Surrogate-model predictions

wurtzite GaN, F on N's site next to interstitial K; ML-estimated HSE06 (remark: shallow levels aren't counted); +3/+1 ionization level above the VBM: 1.99 eV
3C-carborundum, complex of zinc replacing carbon and vanadium replacing silicon; surrogate HSE06 (remark: shallow levels aren't counted); E(2+/1+) - E<sub>VBM</sub>: 0.11 eV
HfO2 (space group Pca21), substitutional As on the O sublattice next to a Mn_i interstitial; estimated HSE06; binding energy (positive if they attract) (between neutral defects): 2.17 eV
θ-Al2O3, complex of substitutional P on the Al site and substitutional N on the O site at nearest-neighbour separation; ML-predicted HSE06; binding energy associated with N_O(0) + P_Al(+2) → N_O–P_Al(+2): 0.41 eV